TaNi2 on top of BeTe(110) by ML-r2SCAN with HSE06 band edges (remark: this method failed a lab check) -> n-SBH 1.65 eV
Co3Mn3Sc6La6Si (Cm) by ML-r²SCAN -> heat of formation -0.09 eV per atom
Hg3TeSe2 (Cc), native Te interstitial by ML-r2SCAN+rVV10 with HSE06 band edges (remark: further charges may be stable) -> (+1/0) level relative to the valence band maximum 0.09 eV
IrEuLiH6 (F-43m), vacancy on the Li sublattice by ML-HSE (remark: further charges may be stable) -> (0/−1) level relative to the valence band maximum 0.44 eV
cubic antiperovskite Na3HSe by ML-r²SCAN -> m_e* 0.43 m0
Ca2NF (Fd-3m) by ML-r²SCAN -> effective hole mass 8.6 m0
amorphous Hf0.37W0.34Nb0.17La0.12O2.365 by ML-r2SCAN with HSE06's shift (remark: a learned potential made the glass; this method failed a lab check) -> estimated Tauc band gap 4.24 eV
amorphous Te0.64Bi0.29Ti0.07O1.855 by ML-r2SCAN+rVV10 (remark: a learned potential made the glass) -> per-atom formation energy -1.32 eV per atom
Cr6B(102) surface (Pmmm) by ML-r²SCAN -> γ_surf 2.67 J/m²
amorphous Si86N14 oxynitride with 20% N by ML-r2SCAN with HSE06's shift (remark: a learned potential made the glass; this method failed a lab check) -> estimated Tauc band gap 5.49 eV
W2Fe7In2O17(111) surface (P4/mmm) by ML-r²SCAN -> γ_surf 0.93 J/m²
SrSi2C5O10 (I4/mcm) by ML-r²SCAN -> G 22.9 GPa
W2Ru4GaVAl2 (R3m) by ML-r²SCAN -> bulk modulus B 257 GPa
Y3AlC2 (P4/mmm) by ML-r²SCAN (remark: without LO-TO splitting) -> ω_max(Γ) 483 cm^-1
NaCd2GaTe4 (I-42m) by ML-HSE -> estimated E_gap 1.83 eV
film of BiVO4(010) [C2/c] on ZnV2O6(001) [C2/m] by ML-r2SCAN+rVV10 with HSE06 band edges -> valence band offset ΔE_v (positive if lower in ZnV2O6) 0.31 eV
amorphous Ga0.27Ge0.3Se0.43 by ML-r2SCAN+rVV10 (remark: a learned potential made the glass) -> per-atom formation energy -0.30 eV per atom
AlBe3PTe3(010) surface (Pmc21) by ML-r²SCAN -> ionization potential (IP) 5.36 eV
Al2Cu2SeS3 (C2), substitutional Nd on the Cu site by ML-HSE (remark: further charges may be stable; 4f levels left out) -> (+1/0) level relative to the valence band maximum 1.90 eV
film of Sc4C3(110) [I-43d] on Y3TaO7(110) [C2221] by ML-r2SCAN+rVV10 with HSE06 band edges -> valence band offset ΔE_v (positive if lower in Y3TaO7) 4.18 eV
MgTiZn2 (Fm-3m), (100) surface by ML-RPBE -> O adsorption energy (RPBE) -2.12 eV
ZnH2O (Cmc21), substitutional Bi on the O site, growth conditions giving the lowest defect formation energy by ML-r2SCAN with HSE06 band edges (remark: further charges may be stable) -> defect formation energy with E_F halfway between the VBM and CBM 3.04 eV
MnCaBi2O6(20-1) surface (P21/c) by ML-r²SCAN -> γ_surf 0.81 J/m²
CuZn3O9P2 (C2/m) by ML-r2SCAN and HSE06 -> electronic part of the relative permittivity (ε_el) 3.11
SnAl2ZnP4 (I-4) by ML-r2SCANh -> static relative permittivity 10.5
KNaTlGaF6 (F-43m), (111) surface by ML-r²SCAN -> γ_surf 0.44 J/m²
Ti5Si3 on top of AlN(0001) by ML-r2SCAN with HSE06 band edges (remark: this method failed a lab check) -> n-SBH 2.05 eV
Nb(110)/Ta2O5(110) stack by ML-r2SCAN+rVV10 (remark: this method failed a lab check) -> work of separation (WoS) 1.96 J/m²
MgCa2O3 (P-3m1), substitutional Gd on the Mg site by ML-HSE (remark: further charges may be stable; 4f levels left out) -> (+1/0) level relative to the valence band maximum 5.55 eV
Os10Ta3Hf2Sc5(010) surface (Immm) by ML-r²SCAN -> γ_surf 2.87 J/m²
monolayer GaS on Y(10-10) by ML-r2SCAN+rVV10 with HSE06 band edges (remark: this method failed a lab check) -> n-SBH 1.68 eV
film of CaPdF6(11-20) [R-3] on Ga2AsP(100) [P-4m2] [zincblende (110)] by ML-r2SCAN+rVV10 with HSE06 band edges -> valence band offset ΔE_v (positive if lower in Ga2AsP) -3.73 eV